To the reader: each result here is what a machine-learned model estimates the named functional would give, not a calculation or measurement. Some random noise has been added.

Going by ML-HSE06, the total neutral-cluster binding energy for a cluster of two Mg and two As substituted next to a vacancy in Si (Fd-3m) should be 7.2 eV.
Using ML-r2SCAN, we find that the dopant segregation energy (positive if the dopant prefers the semiconductor interior to every interface site) for an extra Au atom between lattice sites located at the SiGe(001)/Ru2Si boundary (remark: an idealized interface) is about -2.0 eV.
Applied to an interstitial C atom placed at the Gd5Si3 (relaxed from COD 1533596)-on-Ge(111) interface (remark: an idealized interface), ML-r2SCAN gives the minimum segregation energy (interface minus semiconductor interior, at the most favourable site) as -3.4 eV.
The binding energy (energy released when two neutral defects form a neutral pair) that ML-HSE06 assigns to a pair of adjacent defects in zinc-blende ZnSe comprising the Cl_i defect and F occupying one Se site is 5.0 eV.
Question: For the vacancy-centred BiSV cluster in Ge, what is the overall cluster binding energy (all species neutral, positive when more stable than the fully separated parts) in ML-HSE06? Answer: 4.0 eV.
The ML-r2SCAN number for the bulk-to-interface segregation energy of Mo2C on Si(110) with an interstitial B atom at the interface (remark: an idealized interface) is about -4.0 eV.
Within ML-HSE06, the defect-pair binding energy for one Au atom in an interstitial position next to a single Ti interstitial in tetragonal SrTiO3 (remark: all defects neutral) comes to 2.14 eV.
According to ML-HSE06, the trapping energy (energy released when the neutral cluster binds one more neutral interstitial) for the complex formed when an interstitial H atom joins a complex of one vacancy and four C on adjoining lattice sites in Ge (Fd-3m) equals 3.14 eV.
ML-HSE06 puts the pair binding energy (neutral charge states, negative if unbound) for a single F interstitial adjacent to an interstitial Co atom in germanium at about 1.0 eV.
What does ML-r2SCAN give for the dopant segregation energy (best interface site relative to the semiconductor interior, negative if the interface is preferred) of In substituting for Ge at the junction of Sn and Ge(001) (remark: an idealized interface)? about -0.8 eV.
Estimated film-substrate work of separation (including relaxation, with the impurity remaining on the surface where it is more stable) for the Au(001)/bixbyite-type In2O3(110) stack with C at a coverage of 1.11 ML between the layers (remark: this method failed a lab check: a work of adhesion's change between two substrates) (ML-r2SCAN+rVV10): 0.9 J/m2.
This section concerns HfSiO4 (I41/amd) with the O monovacancy sitting right next to a single Au atom replacing Si, whose neutral binding energy (referenced to the two isolated neutral defects, positive if pairing is favoured) in ML-HSE06 is 6.5 eV.
The ML-r2SCAN number for the dopant segregation energy of Ge at a site normally held by Si at an interface site in the HfGe/Si(111) stack (remark: an idealized interface) is 0.07 eV.
The best-site segregation energy for the Sb-on-Si substitution at an interface site in the Hf3Si2/Si(111) stack (remark: an idealized interface), according to ML-r2SCAN, is -1.18 eV.
Q: What is the ML-r2SCAN relaxed adhesion energy (work per area to split the interface, minimized over which surface keeps the impurity) for Cr(110) on Ta2C(0001) (anti-CdI2 structure) with 7.6e14 H atoms per square centimetre between them (remark: not checked against measurements)? A: 4.6 J/m².
